The numbers that follow are not calculations or measurements: all are machine-learned estimates of what the specified method would give. Some random noise has been added.

Note on Te on a host lattice site at the boundary between Ge (110) and a film of Ni2Si (remark: an idealized interface): interface segregation energy (referenced to the dopant inside the semiconductor, negative if the best interface site attracts it) with ML-r²SCAN is -2.36 eV.
In the ML-r²SCAN description of an extra H atom between lattice sites sitting between the TaSi2 film and the Ge (110) surface (remark: an idealized interface), the segregation energy (minimum dopant energy over interface sites minus its energy within the semiconductor) is -1.2 eV.
Checked the ML-r²SCAN segregation energy (dopant energy at the best interface site minus that inside the semiconductor) for the La5Si3/SiGe (001) interface with substitutional Sn on the Si site (remark: an idealized interface) and got -0.3 eV.
Within the ML-r²SCAN approximation, the best-site segregation energy (interface minus semiconductor interior) for one Ag atom in an interstitial position at the plane of contact between Os and Ge (001) (remark: an idealized interface) takes the value -2.4 eV.
The bulk-to-interface segregation energy for the Mo_i defect at the interface that Si (111) forms with Nb3In (relaxed from COD 1538629) (remark: an idealized interface), according to ML-r²SCAN, is -2.9 eV.
